# ML estimates for real and hypothetical materials (not simulated directly)

We ran ML-HSE06 with spin-orbit coupling on Cd<sub>3</sub>Mg<sub>10</sub>Te<sub>13</sub> (Ccce) and found that its estimated band gap is 2.5 eV.
When amorphous CaO-doped B<sub>2</sub>O<sub>3</sub> (14.8 mol% CaO) is calculated with ML-r²SCAN+rVV10 (remark: a learned potential made the glass), the Young's modulus is 42 GPa.
When the (100) surface plane of ZnNi<sub>5</sub>Mn<sub>2</sub> (Cmmm) is calculated with ML-r²SCAN, the work function is 4.5 eV.
When a-C<sub>44</sub>B<sub>37</sub>N<sub>19</sub> (2.359 g/cc) is calculated with ML-r²SCAN+rVV10 (remark: a learned potential made the glass), the Young's modulus is 261 GPa.
We ran ML-r²SCAN+U on ZnGaAlF6 (P312) and found that its estimated band gap is 4.5 eV.
When KNdCl4 (I41/amd) is calculated with ML-r²SCAN+rVV10, the hole mass is 2.5 m_e.
When amorphous Ta75Al15Ba10 oxide is calculated with ML-r²SCAN (remark: a learned potential made the glass), the static dielectric constant is 16.
We ran ML-r²SCAN+U on Mn<sub>2</sub>TiLiRb<sub>4</sub>F<sub>14</sub> (P-1) and found that its formation energy is -3.2 eV per atom.
When a-Ge<sub>43</sub>Se<sub>30</sub>Si<sub>17</sub>Te<sub>10</sub> is calculated with an ML model of a learned potential, the density is 4.4 g/cm³.
When the (100) surface plane of InBa<sub>2</sub>O<sub>4</sub> (Fd-3m) is calculated with ML-RPBE, the adsorption energy of Cl by RPBE is -0.4 eV.
When Mg<sub>2</sub>Y on top of SiGe(110) is calculated with ML-r²SCAN with HSE06 band edges (remark: this method failed a lab check), the electron barrier is 0.6 eV.
When Y5ZnBi3 (P63/mcm) is calculated with ML-r²SCAN, the bulk modulus is 65 GPa.
We ran ML-r²SCAN on a-HfO<sub>2</sub> covered by largely disordered PbTa (remark: a learned potential made the glass; this method failed a lab check) and found that its effective work function is 4.0 eV.
When a-Se<sub>64</sub>S<sub>34</sub>B<sub>2</sub> is calculated with ML-r²SCAN+rVV10 (remark: a learned potential made the glass), the Young's modulus is 11 GPa.
We ran ML-revTPSS on ordered ZnAl<sub>0.5</sub>Ga<sub>0.5</sub> (Fm-3m) and found that its estimated band gap is 0.0 eV.
We ran ML-r²SCAN with HSE06 band edges on F on O's site in Sr2CuO2Br (R-3m) (in the growth that favours it most) (remark: further charges may be stable) and found that its formation energy with Fermi level in mid gap is 2.0 eV.
When amorphous Hf93Ni7 oxide is calculated with ML-r²SCAN+rVV10 (remark: a learned potential made the glass), the density is 9.4 g/cm³.
We ran ML-RPBE on the (110) surface plane of In<sub>16</sub>Mg<sub>15</sub> (Fm-3m) and found that its adsorption energy of COOH by RPBE is -0.9 eV.
We ran ML-r²SCAN on the (1-11) surface plane of AlBeZnSi<sub>2</sub>N<sub>5</sub> (P1) and found that its ionization potential is 5.6 eV.
When the (100) surface plane of Ca<sub>2</sub>GeSe<sub>4</sub> (Pnma) (from the bulk band edges) is calculated with ML-HSE06, the ionization potential is 6.8 eV.
We ran ML-HSE06 on CrCa<sub>4</sub>N<sub>4</sub> (P-1) and found that its estimated band gap is 1.6 eV.
We ran ML-r²SCAN on Sr<sub>73</sub>Ni<sub>14</sub>Al<sub>13</sub> amorphous alloy (remark: a learned potential made the glass) and found that its formation energy is 0.0 eV/atom.
We ran ML-r²SCAN with HSE06 band edges on a sulfur substitutional on fluorine in KAsF<sub>6</sub> (potassium hexafluoroarsenate) (R-3m) (in the growth that favours it most) (remark: further charges may be stable) and found that its formation energy with Fermi level in mid gap is 2.2 eV.
When ZnYBaF<sub>7</sub> (P2<sub>1</sub>/c) is calculated with ML-HSE06, the estimated band gap is 8.0 eV.